RT ML-estimated forbidden gap of Cs2LiBiF6: 4.91 eV
RT ML-estimated forbidden gap of Cl6 In1 Na3: 4.06 eV
RT ML-estimated forbidden gap of monoclinic In2 Li2 Si1 Te6 [Cc]: 1.50 eV
RT ML-estimated forbidden gap of rhombohedral YKSe1.6Te0.4 [R-3m]: 2.79 eV